Crystal & Space group & Functional & Compression modulus [GPa] \\
\hline
Y2CuAg3 & Pmm2 & ML-DFT (r2SCAN) & 77 \\
P6H7C6SeS & P1 & ML-r2SCAN+rVV10 & 17.5 \\